Machine-learning estimates, not calculations

face-centered cubic rhodium(110)/body-centered cubic potassium(110) by ML-r²SCAN+rVV10 → interface separation energy 1.4 J/m²
face-centered cubic lead(111)/cubic magnesium stannide (110) by ML-r²SCAN+rVV10 (remark: this method failed a lab check: work of separation) → interface separation energy 0.96 J/m²
D8m pentatungsten trisilicide (110)/cubic Ca3SnO(110) by ML-r²SCAN+rVV10 (remark: this method failed a lab check: work of separation) → interface separation energy 1.78 J/m²
cubic zirconium nitride (100)/tetragonal platinum(II) sulfide (001) by ML-r²SCAN+rVV10 (remark: this method failed a lab check: work of separation) → interface separation energy 1.94 J/m²
tetragonal lutetium phosphate (100)/trigonal samarium oxysulfide (0001) by ML-r²SCAN+rVV10 → interface separation energy 1.33 J/m²
FeB-type titanium monoboride (001)/tetragonal K2MgH4(001) by ML-r²SCAN+rVV10 (remark: this method failed a lab check: work of separation) → interface separation energy 1.05 J/m²
3C-Ag(100)/tetragonal barium tritelluride (101) by ML-r²SCAN+rVV10 (remark: this method failed a lab check: work of separation) → interface separation energy 1.05 J/m²
PbFCl-type NdSF(001)/sulvanite-type copper vanadium selenide (100) by ML-r²SCAN+rVV10 → interface separation energy 0.84 J/m²
hexagonal ruthenium(10-10)/tetragonal Sr3Ti2O7(001) by ML-r²SCAN+rVV10 (remark: this method failed a lab check: work of separation) → interface separation energy 1.38 J/m²
tetragonal praseodymium oxytelluride (101)/orthorhombic calcium sulfate (100) by ML-r²SCAN+rVV10 → interface separation energy 0.53 J/m²
P4/mmm NbIr(101) on Fm-3m ScS(100) by ML-r²SCAN+rVV10 → interface separation energy 2.05 J/m²
Pm-3m ThRh3(111) on Fm-3m Cu(110) by ML-r²SCAN+rVV10 → interface separation energy 3.45 J/m²
cubic magnesium sulfide (100)/cubic strontium zirconate (100) by ML-r²SCAN+rVV10 → interface separation energy 0.94 J/m²
hexagonal tungsten carbide (10-10)/rhombohedral RbDyS2(10-11) by ML-r²SCAN+rVV10 (remark: this method failed a lab check: work of separation) → interface separation energy 0.83 J/m²
trigonal silver subfluoride (10-10)/rhombohedral Sb2TeSe2(0001) by ML-r²SCAN+rVV10 (remark: this method failed a lab check: work of separation) → interface separation energy 0.61 J/m²
Immm Ti3B4(001) on P-3m1 CaMg2Sb2(10-11) by ML-r²SCAN+rVV10 (remark: this method failed a lab check: work of separation) → interface separation energy 1.31 J/m²
cubic barium zirconate (100)/orthorhombic LaAsTe(101) by ML-r²SCAN+rVV10 → interface separation energy 1.11 J/m²
orthorhombic BiTi8O7(010)/hexagonal Sc5Ge3(10-10) by ML-r²SCAN+rVV10 → interface separation energy 2.36 J/m²
cubic scandium nitride (100)/hexagonal boron nitride (0001) by ML-r²SCAN+rVV10 → interface separation energy 0.33 J/m²
orthorhombic cobalt monoboride (210)/cubic lutetium monosulfide (100) by ML-r²SCAN+rVV10 → interface separation energy 2.89 J/m²
titanium disilicide (001) (Fddd)/hexagonal Pt2Ge(10-10) by ML-r²SCAN+rVV10 → interface separation energy 3.61 J/m²
CsCl-type HoMg(100)/cubic calcium sulfide (100) by ML-r²SCAN+rVV10 (remark: this method failed a lab check: work of separation) → interface separation energy 0.84 J/m²
Fm-3m Cu(100) on P21/c La2SiO5(10-1) by ML-r²SCAN+rVV10 (remark: this method failed a lab check: work of separation) → interface separation energy 0.95 J/m²
hexagonal YCu5(0001)/tetragonal zirconium silicon selenide (001) by ML-r²SCAN+rVV10 → interface separation energy 1.52 J/m²